Approximate values from a learned model for possibly hypothetical materials (not calculations).

With ML-RPBE, we obtain for the (332) surface of Gd3Ga2 (I4/mcm) a DFT (RPBE) adsorption energy for H* of -0.85 eV.
With ML-RPBE, we obtain for the (131) facet of molybdenum iron nitride (MoFeN₃) (Cmcm) a DFT (RPBE) adsorption energy for H* of -0.60 eV.